| compound | symmetry | case | method | remark | result |
|---|---|---|---|---|---|
| CaS2O7 | No. 2 | at 300 K | ML-r2SCAN meta-GGA | - | isochoric heat capacity per unit volume 1.65 MJ/(m³ K) |
| R-3m RbPrSe2(0001) on P-3m1 BaMg2Sb2(0001) | - | - | ML-r2SCAN+rVV10 with HSE06 band edges | 4f levels left out | CBM of RbPrSe2 relative to BaMg2Sb2 2.26 eV |